Estimated by a model fitted to DFT

{"formula": "I4/mcm Fe2B(211) on P42/mnm MgF2(110)", "xc": "ML-r²SCAN+rVV10", "remark": "this method failed a lab check: work of separation", "work of separation [J/m²]": 0.86}